Q: What does ML-r2SCAN meta-GGA give for monoclinic Li4(OH)3Br [P21/m] (remark: without LO-TO splitting)?
A: The highest optical phonon frequency at Γ is 3775 cm^-1.

Q: What does ML-r2SCAN meta-GGA give for trigonal K2Ca2Si2O7 [P-31m] (at 300 K)?
A: The isotopically pure κph is 3.6 W/m-K.

Q: What does ML-r2SCAN meta-GGA give for orthorhombic CaNi5In7 [Imm2]?
A: The predicted bandgap energy is 0.00 eV.

Task: estimate the ML-r²SCAN+rVV10 with HSE06 band edges result for Cu2ZnGeS4(001) [I-42m] with a TiSb2(112) [I4/mcm] overlayer (remark: this method failed a lab check).
Answer: n-type Schottky barrier height 0.77 eV

Task: estimate the ML-r2SCAN meta-GGA result for triclinic NiCo7Ir2 [P-1].
Answer: Drude plasma energy ħΩ_p 4.53 eV

Task: estimate the ML model of the study of a defect (r²SCAN, against HSE06's band edges) result for a Be_B center in monoclinic boron carbide [Cm] (remark: further charges may be stable).
Answer: E_f(defect) at EF = (EV + EC)/2 for the most favorable chemical potentials 0.46 eV

Task: estimate the ML model of a dielectric-dependent hybrid with spin–orbit coupling result for an AgNbO3/K0.5Ag0.5NbO3 heterostructure (substrate: GdScO3(001)) (remark: this method failed a lab check).
Answer: band offset VBM(AgNbO3) − VBM(K0.5Ag0.5NbO3) 0.38 eV

Task: estimate the ML-r2SCAN meta-GGA result for monoclinic ordered Cs1.5KNa1.5PAu3 [Pm].
Answer: average electron effective mass 0.37 m_e

Q: What does ML-r2SCAN meta-GGA give for Mn6Al9Cu5Pt4 [P2]?
A: The ΔHf is -0.51 eV/atom.

Task: estimate the ML-r²SCAN and r²SCAN+rVV10 result for monoclinic titanium tetrachloride [P21/c].
Answer: static dielectric constant ε0 4.40

Q: What does ML-r²SCAN+rVV10 give for the (10-2) surface of Na2BeGeO4 [P21/c]?
A: The valence band maximum below the vacuum level is 5.54 eV.

Task: estimate the ML-HSE06 hybrid DFT result for the (11-20) surface of MgBeTe2 [P3] (from the bulk band edges).
Answer: valence band maximum below the vacuum level 5.84 eV

Q: What does ML-r²SCAN+rVV10 give for Ni(100)/BiOBr monolayer?
A: The rigid work of separation is 0.70 J m⁻².

Task: estimate the ML-r2SCAN meta-GGA result for Cr3Ni deposited on a-Al2O3 (remark: a learned potential made the glass; this method failed a lab check).
Answer: effective work function of the metal on the dielectric 4.20 eV

Q: What does ML-r²SCAN+rVV10 give for trigonal CsNaZrBr6 [P-31c]?
A: The average electron effective mass is 13.3 m_e.

Q: What does ML-r²SCAN+rVV10 give for YOF(0001) (rhombohedral oxyfluoride structure) with a CuZn(110) overlayer (remark: this method failed a lab check)?
A: The reversible work per unit area to separate the interface into two free surfaces is 0.38 J m⁻².

Task: estimate the ML-r2SCAN meta-GGA result for CuBeAlSi2S7 [P61].
Answer: ΔHf -0.82 eV/atom

Q: What does ML-r²SCAN+rVV10 give for monoclinic Cs3Ta2Se11 [P21/c]?
A: The ΔHf is -0.93 eV/atom.

Q: What does ML-r2SCAN meta-GGA give for Au with Y in solid solution (550 K)?
A: The free energy change per solute atom on segregation from the bulk to grain boundaries is -0.44 eV.

Q: What does ML-r2SCAN meta-GGA give for a monoclinic Ba3RhC4(110) slab [C2/m]?
A: The vacuum work function is 2.05 eV.

Task: estimate the ML-r2SCAN meta-GGA result for an orthorhombic LaZnGe(131) slab [Cmcm].
Answer: vacuum work function 3.38 eV

Q: What does ML-r²SCAN with HSE06 band edges give for a F_O center in monoclinic K5Y2Ge4O13F [P21/m] (in the growth that favours it most) (remark: further charges may be stable)?
A: The formation energy (EF = Eg/2) is 0.59 eV.

Q: What does ML-r²SCAN+rVV10 give for amorphous gallium lutetium tungsten oxide (Ga0.63Lu0.19W0.18O1.77) (remark: a learned potential made the glass)?
A: The density is 6.20 g/cm3.

Q: What does ML-HSE06 hybrid DFT give for RbPb(NH2)3 [P21]?
A: The high-frequency dielectric constant ε∞ is 3.34.

Q: What does ML-r2SCAN meta-GGA give for a V_Ni[0] center in hexagonal Hf6NiZn2 [P-62m] (Ni-rich)?
A: The defect formation energy is 2.05 eV.

Task: estimate the ML-HSE06 with spin–orbit coupling result for a Si0.25Ge0.71875Sn0.03125/Si0.28125Ge0.71875 heterostructure (substrate: Si0.9375Ge0.0625(001)) (remark: this method failed a lab check).
Answer: band offset CBM(Si0.28125Ge0.71875) − CBM(Si0.25Ge0.71875Sn0.03125) 0.01 eV

Q: What does ML-r2SCAN meta-GGA give for Tm4Mg13Se10S9 [I213] (at 300 K)?
A: The isotopically pure κph is 2.11 W/m-K.

Q: What does ML-DD-RSH-CAM give for a V_N center in monoclinic MnC4N2H4Cl2 [C2/m] (remark: further charges may be stable)?
A: The acceptor ionization energy (-1/0) is 3.64 eV.

Q: What does ML-r2SCAN meta-GGA give for a rhombohedral Er2Co3Cu(21-31) slab [R-3m]?
A: The surface formation energy is 1.69 J m⁻².

Task: estimate the ML-r2SCAN meta-GGA result for amorphous AlBSiON (20.8 at.% Al, 15 at.% B, 8.4 at.% Si, 26.2 at.% O and 29.6 at.% N) (remark: a learned potential made the glass).
Answer: DC dielectric constant 7.7

Q: What does ML-r²SCAN with HSE06 band edges give for Ru on Al's site in Al5As3S3 [Pmm2] (remark: further charges may be stable)?
A: The ε(0/+1) − Ev is 0.73 eV.

Task: estimate the ML-r2SCAN meta-GGA result for a V_Co[0] center in orthorhombic CoTh2InS4 [Pmn21] (Co-rich).
Answer: defect formation energy 0.18 eV